# Predictions of a model fitted to DFT for real and hypothetical materials (not calculations)

| crystal | functional | remark | predicted Tauc gap [eV] |
|---|---|---|---|
| amorphous Nb39Ti37Ta24 oxide | ML-r2SCAN with HSE06's shift | a learned potential made the glass; this method failed a lab check | 4.16 |
| ZrO2-Y2O3-TiO2 glass (molar ratio 74.1:17.6:8.2) | ML-r2SCAN with HSE06's shift | a learned potential made the glass; this method failed a lab check | 4.70 |
| SiO2-Y2O3-B2O3 glass (molar ratio 73.4:13.9:12.7) | ML-r2SCAN with HSE06's shift | a learned potential made the glass; this method failed a lab check | 6.68 |
| Al0.55Hf0.27In0.18O0.82N0.55 glass | ML-r2SCAN with HSE06's shift | a learned potential made the glass; this method failed a lab check | 3.49 |
| GeO2-TiO2-HfO2-TeO2 glass (33 mol% TiO2, 13 mol% HfO2 and 6 mol% TeO2, balance GeO2) | ML-r2SCAN with HSE06's shift | a learned potential made the glass; this method failed a lab check | 4.39 |
| S57Te36Se4As3 glass | ML-r2SCAN with HSE06's shift | a learned potential made the glass; this method failed a lab check | 0.96 |
| As47Ga43Ge5Se5 glass | ML-r2SCAN with HSE06's shift | a learned potential made the glass; this method failed a lab check | 1.02 |
| SiO2-P2O5-Al2O3 glass (molar ratio 64.9:24.3:10.8) | ML-r2SCAN with HSE06's shift | a learned potential made the glass; this method failed a lab check | 7.53 |